{"formula": "monolayer ZrNCl on VN(100)", "xc": "ML-r²SCAN+rVV10", "ideal work of separation (unrelaxed) [J/m2]": 0.54}
{"formula": "cadmium telluride", "sg": "P6422, No. 181", "case": "Te-site F", "xc": "ML-DD-RSH-CAM", "remark": "further charges may be stable", "charge-state transition level (+/0) referenced to the VBM [eV]": 1.08}